ML-r2SCAN+rVV10 predicts that ordered K<sub>0.5</sub>Rb<sub>0.5</sub>LiTe<sub>0.5</sub>Se<sub>0.5</sub> (space group I4/m) has a direction-averaged coefficient of linear thermal expansion (CLTE) at 300 K of 27 ppm/K. ML-r²SCAN gives the (001) surface of BaSr7Cu2Co6O24 (space group Cm) a work function φ of 4.6 eV. ML-r2SCAN+rVV10 with HSE06 band edges predicts that I4/mcm Fe<sub>2</sub>B(101) on Fm-3m CaO(100) (remark: this method failed a lab check) has a Schottky barrier to the conduction band of 2.1 eV. ML-r2SCAN+rVV10 predicts that amorphous Si5S78As17 (remark: a learned potential made the glass) has an energy of formation from the elements of -0.1 eV atom⁻¹. an ML model of a dielectric-dependent hybrid + spin-orbit coupling predicts that the Sr<sub>0.5</sub>Ca<sub>0.5</sub>TiO<sub>3</sub>/SrSnO<sub>3</sub> heterojunction grown on SrTi<sub>0.75</sub>Ge<sub>0.25</sub>O<sub>3</sub>(001) (remark: this method failed a lab check) has a CBM of the second layer relative to the first layer of 0.2 eV. ML-r2SCAN+rVV10 predicts that rubidium thallium cadmium bromide (RbTlCdBr<sub>6</sub>) (space group P312) has a hole effective mass m<sub>h</sub>* of 6 m₀. ML-r2SCAN+rVV10 gives the (11-20) surface of Cu3HgO8 (space group R-3) a γ<sub>surf</sub> of 0.7 J m⁻². ML-r²SCAN gives barium gold tin arsenide (Ba<sub>2</sub>Au<sub>2</sub>SnAs) (space group P-6m2) a modulus of elasticity in shear of 25 GPa. ML-r²SCAN gives CuTiVO6 (space group P21) (remark: without LO-TO splitting) a highest-frequency Γ mode without LO–TO splitting of 876 cm⁻¹. ML-HSE06 gives Po vacancy in Be5Po3S2 (space group I-4m2) (remark: further charges may be stable) a trap level E<sub>t</sub> − E<sub>v</sub> (+1/0) of 1.0 eV. ML-r²SCAN gives TbRu2Y9 (space group R-3m) a bulk modulus B<sub>0</sub> of 49 GPa. ML-HSE06 predicts that amorphous Al61Si32La7 oxide (remark: a learned potential made the glass) has an estimated electronic band gap taking tail states into account of 5.5 eV. ML-r2SCAN+rVV10 with HSE06 band edges predicts that Ta(110) on LiF(110) (rock salt structure) has a Schottky barrier to the conduction band of 4.9 eV. ML-r²SCAN gives Fe<sub>2</sub>LaNP (space group Cmcm) an estimated E<sub>gap</sub> of 0.0 eV. ML-r²SCAN gives N solute in Rh at 700 K a free energy change per solute atom on segregation from the bulk to grain boundaries of -0.9 eV. an ML model of a dielectric-dependent hybrid + spin-orbit coupling predicts that the NaNbO<sub>3</sub>/NaTaO<sub>3</sub> heterojunction grown on LaAlO<sub>3</sub>(001) (remark: this method failed a lab check) has a CBM of the second layer relative to the first layer of 0.7 eV. ML-GGA-PBEsol gives the (112) surface of hafnium copper germanide (HfCuGe) (space group I4/mmm) a work function φ of 4.6 eV. ML-r2SCAN+rVV10 with HSE06 band edges predicts that a Fd-3m C(100)/Pbam Ca<sub>2</sub>SnO<sub>4</sub>(010) stack has a VBM of the film relative to the substrate of 2.1 eV. ML-HSE06 + spin-orbit coupling predicts that Hg0.125Zn0.875S0.5625Te0.4375/In0.3125Al0.0625Ga0.625As on InP(001) (remark: this method failed a lab check) has a CBM of the second layer relative to the first layer of -0.5 eV. ML-r²SCAN gives tin iridium nitride (Sn<sub>29</sub>IrN<sub>40</sub>) (space group P3) an estimated E<sub>gap</sub> of 0.1 eV. ML-r²SCAN predicts that the (11-1) surface of radium copper thorium sulfide (RaCu<sub>2</sub>ThS<sub>4</sub>) (space group C2/m) (from the bulk band edges) has an IP of 4.9 eV. an ML model of a dielectric-dependent hybrid + spin-orbit coupling gives the PbTiO<sub>3</sub>/AgTaO<sub>3</sub> heterojunction grown on AgTaO<sub>3</sub>(001) (remark: this method failed a lab check) a VBM of the first layer relative to the second layer of 0.5 eV. ML-r²SCAN gives a neutral missing In atom in barium indium selenide (Ba<sub>2</sub>In<sub>2</sub>Se<sub>5</sub>) (space group Pbca) (at the In-rich extreme) a ΔE<sub>f</sub> of 3.4 eV. an ML model of a learned potential predicts that amorphous Sb60Se40 has a dens. of 5.7 g/cm³. ML-r²SCAN gives In3Pd (space group Fm-3m) a ΔE<sub>f</sub> of -0.2 eV atom⁻¹. ML-r²SCAN gives amorphous Ge60Si23Co17 oxide (remark: a learned potential made the glass) a low-frequency dielectric constant of 5.8. ML-r2SCAN and r2SCAN+rVV10 gives Ca<sub>2</sub>MgS<sub>2</sub>Se (space group P3m1) a high-frequency dielectric constant ε<sub>∞</sub> of 4.9. ML-RPBE predicts that the (10-11) surface of magnesium zinc phosphide (MgZn<sub>2</sub>P<sub>2</sub>) (space group P-3m1) has an E<sub>ads</sub>(H) from RPBE of 1.0 eV. ML-r2SCAN+rVV10 with HSE06 band edges predicts that monolayer BiOBr on NiSi2(111) (remark: this method failed a lab check) has a Schottky barrier to the conduction band of -0.2 eV. ML-r2SCAN+rVV10 predicts that AsBTh<sub>2</sub> (20-21) (space group P6<sub>3</sub>/mmc) has a work function φ of 3.3 eV. ML-r2SCAN+rVV10 predicts that AsF<sub>6</sub>H<sub>3</sub>O (space group P-1) has a bulk modulus B<sub>0</sub> of 19 GPa. ML-r2SCAN with HSE06 band edges gives Mg on Tb's site in Tb2S3 (space group Pnma) (in the growth that favours it most) (remark: further charges may be stable) an E<sub>form</sub> (E<sub>F</sub> at midgap) of 1.0 eV.